Read every value below as a machine-learned estimate of what the stated method would give, not as a calculation or measurement. Some random noise has been added.

ML-predicted r2SCAN | an extra Mo atom between lattice sites located at the Si(111)/ScRu boundary (remark: an idealized interface) | segregation energy (negative when the best interface site is more stable than a site inside the semiconductor) | about -3.1 eV
Question: For a vacancy decorated with one Sb and two Bi on adjacent substitutional sites in silicon (remark: all defects neutral), what is the total cluster binding energy in ML-predicted HSE06? Answer: 5.21 eV.
What does ML-predicted r2SCAN give for the relaxed adhesion energy (work per area to split the interface, minimized over which surface keeps the impurity) of the Ru(0001)/B-ended aluminium diboride-type ZrB2(0001) boundary decorated with P at an areal density of 6.4 nm^-2 (remark: not checked against measurements)? 2.0 J/m2.
The ML-predicted HSE06 prediction for the defect-pair binding energy (all species neutral, positive for attraction) of anatase TiO2 with a single Ti interstitial sitting right next to a single Fe interstitial is -0.1 eV.
Question: For a pair of adjacent defects in SiGe (F-43m) comprising one Sb atom in place of a host Ge atom and Sb substituting for Si, what is the neutral-pair binding energy (positive when the pair is more stable than its separate neutral parts) in ML-predicted HSE06? Answer: 0.1 eV.
Density functional theory with ML-predicted HSE06 puts the pair dissociation energy (energy needed to split the neutral pair into isolated neutral defects) for one W atom in place of a host Ge atom paired with B substituting for Si at nearest-neighbour distance in SiGe, ordered as zinc blende (the real alloy is random) at 0.5 eV.
Turning to the B_i defect placed at the Y2In (relaxed from COD 1539401)-on-Si(001) interface (remark: an idealized interface), the ML-predicted r2SCAN segregation energy (dopant energy at the best interface site minus that inside the semiconductor) amounts to -2.8 eV.
For reference, the ML-predicted HSE06 pair binding strength (energy by which the neutral pair lies below its separate neutral constituents) for the nearest-neighbour configuration of the Pt_i defect and interstitial Ni in ZnSe (F-43m) is 1.57 eV.
We consider interstitial B with Fe at an interstitial site as its nearest neighbour in SiGe (remark: all defects neutral), for which the ML-predicted HSE06 defect-pair binding energy is about 2.2 eV.
The ML-predicted r2SCAN value of the relaxed work of separation (impurity left on the energetically preferred surface) for the interface between Pt(001) and O-ended PdCoO2(0001) (delafossite structure) containing 10.9 F atoms per square nanometre (remark: not checked against measurements) is 0.26 J/m2.
For Mo on a host lattice site and an interstitial Pt atom on neighbouring sites in Si, we find the ML-predicted HSE06 pair binding energy (neutral charge states, negative if unbound) to be about 1.6 eV.
The ML-predicted HSE06 result for the pairwise binding energy of Ge (Fd-3m) with Br at a site normally held by Ge sitting right next to P occupying one Ge site (remark: all defects neutral) is 1.38 eV.
In the ML-predicted HSE06 description of the vanadium interstitial and Sc substituting for Ge on neighbouring sites in SiGe, ordered as zinc blende (the real alloy is random), the binding energy (cost of moving the two defects far apart, all species neutral) is 2.1 eV.
The total vacancy-dopant binding energy for a dopant-vacancy complex of composition SbS2V in Ge (Fd-3m) (remark: all defects neutral), according to ML-predicted HSE06, is about 5.92 eV.
Evaluating the dopant segregation energy (positive if the dopant prefers the semiconductor interior to every interface site) for one Pt atom in an interstitial position in the interfacial region of Hf3Si2/Si(001) (remark: an idealized interface) with ML-predicted r2SCAN gives about -2.32 eV.
ML-predicted r2SCAN | the Au(111)/AlF3(01-12) (rhombohedral trifluoride structure) boundary decorated with Ti at a coverage of 0.70 ML (remark: not checked against measurements) | relaxed separation work | about 0.82 J/m²
